Hf6OAu in R-3 by ML-r2SCAN meta-GGA → energy of formation -0.81 eV/atom
C3H5O9 in P-1 by ML-r2SCAN+rVV10 → energy of formation -1.09 eV/atom
RhAgNa2Cl6 in R3 by ML-r2SCAN meta-GGA → energy of formation -1.32 eV/atom
Nb5FeMoPt2Rh in P3m1 by ML-r2SCAN+rVV10 → energy of formation -0.34 eV/atom
GaAl3Th2 in P-3 by ML-r2SCAN meta-GGA → energy of formation -0.50 eV/atom
Au2NiF8 in P21/c by ML-r2SCAN+rVV10 → energy of formation -1.51 eV/atom
Ti3AlSe6 in R-3 by ML-r2SCAN meta-GGA → energy of formation -1.22 eV/atom
Zn3MgB2S7 in P-1 by ML-r2SCAN meta-GGA → energy of formation -0.85 eV/atom